Q: What does ML-r²SCAN+rVV10 give for the hexagonal Mg(0001)/cubic YPd3(100) interface?
A: The contact potential difference (CPD) is -1.0 eV.

Q: What does ML-r²SCAN+rVV10 give for the cubic PaAs(100)/monoclinic Nb2Se3(10-1) interface?
A: The contact potential difference (CPD) is -1.5 eV.